Surrogate-model predictions

formula  space group  case  theory  result
polar orthorhombic HfO2  Pca21  complex of S in place of one O atom and substitutional Ta on the Hf sublattice  surrogate HSE06  energy gain upon S_O(0) + Ta_Hf(-2) → S_O–Ta_Hf(-2) 1.01 eV
wurtzite GaN  P63mc  first-neighbour pair formed by Si substituting for N and interstitial F  ML-predicted HSE06  charge-neutral pair binding energy 2.22 eV
3C-SiC  F-43m  nearest-neighbour configuration of an interstitial F atom and the Sb-on-Si substitution  ML-predicted HSE06  energy gain upon Sb_Si(+1) + F_i(+1) → Sb_Si–F_i(+2) -0.49 eV
alpha-Ge  -  Ag_Ge-Te_Ge complex  estimated HSE06  E_B (neutral) 2.38 eV